crystal & space group & method & colour CIELAB (L*) \\
\hline
hexagonal DyGeIr$_{3}$W & P6$_{3}$/mcm & ML-r2SCAN & 77.7 \\
MgNiIn4 & Cmcm & ML-r2SCAN & 88.0 \\
Mn7Ni4Al5 & P-43m & ML-r2SCAN & 75.7 \\
orthorhombic Zn$_{5}$Cu$_{2}$Ba & Immm & ML-r2SCAN & 89.5 \\
Sc5ZnIn4 & P4/mmm & ML-r2SCAN & 77.1 \\
Ti2MgAg3Sn4 & P4/mmm & ML-r2SCAN & 80.1 \\
orthorhombic Al$_{2}$CuLa & Cmcm & ML-r2SCAN & 79.0 \\
rhombohedral NiCaLaSi & R3m & ML-r2SCAN+rVV10 & 76.3 \\
trigonal Pt$_{2}$Ru$_{5}$SnSc$_{6}$Mg$_{2}$ & P-3m1 & ML-r2SCAN & 73.8 \\
orthorhombic RhTaB$_{3}$ & Cmcm & ML-r2SCAN & 78.9 \\
Zr6AlGa & P4/mmm & ML-r2SCAN & 80.1 \\
rhombohedral Ca$_{4}$Ag$_{6}$AsPd$_{2}$Pt$_{2}$ & R3 & ML-r2SCAN & 76.9 \\
CsVSb & Pmmn & ML-r2SCAN & 63.0 \\
ThNi5Fe2 & Immm & ML-r2SCAN & 82.5 \\
monoclinic RhSc$_{2}$Ge$_{2}$ & C2/m & ML-r2SCAN & 74.2 \\
triclinic PdAlY$_{9}$Ca$_{3}$ & P-1 & ML-r2SCAN & 78.8 \\